Neural-network predictions for real and hypothetical materials (not first-principles results):

With ML-r2SCAN0, we obtain for BaCa3Ge2O8 [C2] an ε(0) of 14.

With ML-r2SCAN and r2SCAN+rVV10, we obtain for calcium selenide (CaSe) [#62] an ε(0) of 12.